Crystal  Method  Electron barrier [eV]
interface between Ni(111) and Nb2O5(111) (B-type pentoxide type)  ML-r2SCAN+rVV10 with HSE06 band edges  0.6
Cd(0001) on ZnTiO3(0001) (ilmenite structure)  ML-r2SCAN+rVV10 with HSE06 band edges  1.7
interface between Ca(001) and Zr-ended SrZrO3(101) (orthorhombic perovskite type)  ML-r2SCAN+rVV10 with HSE06 band edges  0.4
Mo(110) on Sr-ended SrSnO3(010) (orthorhombic perovskite structure)  ML-r2SCAN+rVV10 with HSE06 band edges  -0.1
interface between Au(001) and Mg-ended KMgF3(001) (cubic perovskite type)  ML-r2SCAN+rVV10 with HSE06 band edges  5.3
CuPd(110) on HfO2(111) (baddeleyite structure)  ML-r2SCAN+rVV10 with HSE06 band edges  2.2
AgMg(110) on WO3(010) (monoclinic tungsten trioxide structure)  ML-r2SCAN+rVV10 with HSE06 band edges  0.0
interface between Ru(0001) and Li2SiO3(100) (lithium metasilicate type)  ML-r2SCAN+rVV10 with HSE06 band edges  3.3
interface between Rh(001) and NaCl(001) (rock salt type)  ML-r2SCAN+rVV10 with HSE06 band edges  2.7
interface between Ti(0001) and WO3(010) (monoclinic tungsten trioxide type)  ML-r2SCAN+rVV10 with HSE06 band edges  0.0
interface between Cu(111) and SrO(001) (rock salt type)  ML-r2SCAN+rVV10 with HSE06 band edges  2.5
interface between Mo(110) and SnO2(101) (rutile type)  ML-r2SCAN+rVV10 with HSE06 band edges  -0.3
interface between Pb(001) and LaInO3(010) (orthorhombic perovskite type)  ML-r2SCAN+rVV10 with HSE06 band edges  1.6
interface between Ni(111) and BaO(001) (rock salt type)  ML-r2SCAN+rVV10 with HSE06 band edges  1.4
interface between Co(0001) and KBr(110) (rock salt type)  ML-r2SCAN+rVV10 with HSE06 band edges  2.1
interface between Sr(111) and Sr-ended SrZrO3(101) (orthorhombic perovskite type)  ML-r2SCAN+rVV10 with HSE06 band edges  0.7
interface between Pt(001) and GeO2(0001) (quartz structure)  ML-r2SCAN+rVV10 with HSE06 band edges  1.0
Pd(001) on LaPO4(001) (monazite structure)  ML-r2SCAN+rVV10 with HSE06 band edges  3.9
Cu(111) on SrMoO4(001) (scheelite structure)  ML-r2SCAN+rVV10 with HSE06 band edges  0.9
CuPd(110) on LaPO4(001) (monazite structure)  ML-r2SCAN+rVV10 with HSE06 band edges  3.7
interface between Tl(0001) and Ta2O5(110) (B-type pentoxide type)  ML-r2SCAN+rVV10 with HSE06 band edges  1.6
interface between V(110) and BN(110) (zinc blende structure)  ML-r2SCAN+rVV10 with HSE06 band edges  3.2
Rh(111) on LiAlO2(100) (γ-LiAlO2 structure)  ML-r2SCAN+rVV10 with HSE06 band edges  2.7
interface between Ru(0001) and SiO2(101) (α-cristobalite structure)  ML-r2SCAN+rVV10 with HSE06 band edges  3.7